Crystal  Theory  Remark  Predicted Tauc gap [eV]
SiO2–B2O3–P2O5 glass (81.7 mol% SiO2, 15.4 mol% B2O3, 3 mol% P2O5)  ML-r2SCAN with HSE06's shift  a learned potential made the glass; this method failed a lab check  8.18
Ge15As38Te19Se28 glass (at.%)  ML-r2SCAN with HSE06's shift  a learned potential made the glass; this method failed a lab check  1.02
Ge16Sb32Te52 glass (at.%)  ML-r2SCAN with HSE06's shift  a learned potential made the glass; this method failed a lab check  0.52
Ca0.4Si0.4Al0.2O0.98N0.35 glass  ML-r2SCAN with HSE06's shift  a learned potential made the glass; this method failed a lab check  5.07
SiO2–B2O3–CaO glass (52.8 mol% SiO2, 22.7 mol% B2O3, 24.5 mol% CaO)  ML-r2SCAN with HSE06's shift  a learned potential made the glass; this method failed a lab check  7.03
Al2O3–SiO2 glass (90.5 mol% Al2O3, 9.5 mol% SiO2)  ML-r2SCAN with HSE06's shift  a learned potential made the glass; this method failed a lab check  5.60
amorphous Cr oxynitride with 34% N  ML-r2SCAN with HSE06's shift  a learned potential made the glass; this method failed a lab check  3.13
Zn10Ge42Te27Se21 glass (at.%)  ML-r2SCAN with HSE06's shift  a learned potential made the glass; this method failed a lab check  0.59
amorphous Si53Mo28Sr19 oxynitride with 51% N  ML-r2SCAN with HSE06's shift  a learned potential made the glass; this method failed a lab check  3.38
Ta24Ge23Te53 glass (at.%)  ML-r2SCAN with HSE06's shift  a learned potential made the glass; this method failed a lab check  1.20
amorphous Ni81Al19 oxide  ML-r2SCAN with HSE06's shift  a learned potential made the glass; this method failed a lab check  4.05
Nb2O5–ZrO2–HfO2 glass (29 mol% Nb2O5, 51.6 mol% ZrO2, 19.4 mol% HfO2)  ML-r2SCAN with HSE06's shift  a learned potential made the glass; this method failed a lab check  4.32
La0.71W0.29O1.16N0.52 glass  ML-r2SCAN with HSE06's shift  a learned potential made the glass; this method failed a lab check  3.44
Sc7Ge45Se48 glass (at.%)  ML-r2SCAN with HSE06's shift  a learned potential made the glass; this method failed a lab check  0.98
TiO2-SnO2 glass (molar ratio 88:12)  ML-r2SCAN with HSE06's shift  a learned potential made the glass; this method failed a lab check  3.95
TiO2–Al2O3–WO3 glass (61.3 mol% TiO2, 15.6 mol% Al2O3, 23.1 mol% WO3)  ML-r2SCAN with HSE06's shift  a learned potential made the glass; this method failed a lab check  4.05
amorphous Nb60Zr27La10Si3 oxide  ML-r2SCAN with HSE06's shift  a learned potential made the glass; this method failed a lab check  4.33
HfO2–P2O5 glass (93 mol% HfO2, 7 mol% P2O5)  ML-r2SCAN with HSE06's shift  a learned potential made the glass; this method failed a lab check  5.60
MgO–ZrO2–Nb2O5 glass (88.1 mol% MgO, 8.3 mol% ZrO2, 3.6 mol% Nb2O5)  ML-r2SCAN with HSE06's shift  a learned potential made the glass; this method failed a lab check  4.55
B2O3-Y2O3 glass (molar ratio 82:18)  ML-r2SCAN with HSE06's shift  a learned potential made the glass; this method failed a lab check  6.95
amorphous As15Ge12S73  ML-r2SCAN with HSE06's shift  a learned potential made the glass; this method failed a lab check  2.38
Hf0.91Al0.09O1.55N0.27 glass  ML-r2SCAN with HSE06's shift  a learned potential made the glass; this method failed a lab check  4.18
Bi68Sb19Se13 glass (at.%)  ML-r2SCAN with HSE06's shift  a learned potential made the glass; this method failed a lab check  0.58
amorphous S19Al14Te61Sn6  ML-r2SCAN with HSE06's shift  a learned potential made the glass; this method failed a lab check  0.59